Every entry in this file is a machine-learned estimate of what the listed functional would return, not a calculated or measured result. Some random noise has been added.

Next is the Ag_i defect added to the vacancy-dopant cluster BV in germanium, where ML-HSE06 puts the capture energy (drop in energy on adding one neutral interstitial to the neutral cluster) at 3.9 eV.
The value we adopt for the ML-HSE06 neutral-pair binding energy of one Cu atom in an interstitial position and Ru occupying one Si site on neighbouring sites in SiGe, ordered as zinc blende (the real alloy is random) is about 1.75 eV.
As for one Nb atom in place of a host Si atom as a nearest neighbour of an interstitial Ni atom in Si (Fd-3m), the neutral-state binding energy with ML-HSE06 comes out at about 1.0 eV.
Next is a pair of adjacent defects in cuprite Cu2O comprising interstitial O and an extra Mn atom between lattice sites, where ML-HSE06 puts the binding energy (drop in energy from two distant neutral defects to one neutral pair) at about 3.14 eV.
In this work, the segregation energy (final minus initial energy as the dopant leaves the semiconductor interior for the best interface site) for the O_i defect at the plane of contact between Re (hcp) and Si(111) (remark: an idealized interface) at the ML-r2SCAN level is -0.3 eV.
If ML-r2SCAN is used for one N atom in an interstitial position at the plane of contact between amorphous Ta0.9Nb0.1O2.5 and Si(001) (remark: an idealized interface; a learned potential made the glass), the resulting dopant segregation energy (positive if the dopant prefers the semiconductor interior to every interface site) is -0.5 eV.
For the Sc_i defect bound to a vacancy with one Ge on neighbouring lattice sites in Si (Fd-3m), the trapping energy (energy released when the neutral cluster binds one more neutral interstitial) expected from ML-HSE06 is 3.71 eV.
Next is the Ta interstitial adjacent to Na occupying one Sc site in Sc2O3 (Ia-3), where ML-HSE06 puts the neutral-state binding energy at about 6.6 eV.
When the defect in Si (Fd-3m) made by adding the Zn_i defect to a vacancy whose nearest neighbours include two P is treated with ML-HSE06, the attachment energy (one extra neutral interstitial joining a neutral cluster, positive if bound) is 5.3 eV.
For a system consisting of the Al(111)/CrB-type TaB(111) stack with Cl impurities at 1.4e15 cm⁻² between the layers (remark: not checked against measurements), the ML-r2SCAN work of separation (relaxed, with the impurity staying on whichever surface gives the lower energy) is 0.95 J/m².
The short answer is that the ML-HSE06 interstitial binding energy (relative to the existing neutral cluster and a distant neutral interstitial, positive if bound) for Si containing an extra W atom between lattice sites attached to a vacancy whose nearest neighbours include two Be is 2.8 eV.
In the case of a pair of adjacent defects in zinc-blende AlAs comprising the Br_As substitutional defect and a vacant Al site, the neutral-state binding energy from ML-HSE06 is 3.71 eV.
With exchange and correlation described by ML-r2SCAN, the best-site segregation energy for one Fe atom in an interstitial position in the interfacial region of amorphous SiO1.22N0.52/SiGe(001) (remark: an idealized interface; a learned potential made the glass) is -0.8 eV.
The ML-r2SCAN+rVV10 value of the separation energy per unit area (after relaxation, impurity kept on the side that minimizes the energy) for Tl(0001) bonded to Si2N2O(110) (sinoite structure) with 3.0 atoms/nm² of O in between (remark: this method failed its lab check) is 2.22 J/m2.
Turning to Ni(111)/MgGa2O4(001) (spinel structure) with B at 13.7 atoms per nm² between film and substrate (remark: not checked against measurements), the ML-r2SCAN relaxed work of separation amounts to about 1.4 J/m².
For the vacancy-dopant cluster C3V in Ge (Fd-3m) (remark: all defects neutral), ML-HSE06 gives the overall binding energy as 0.42 eV.
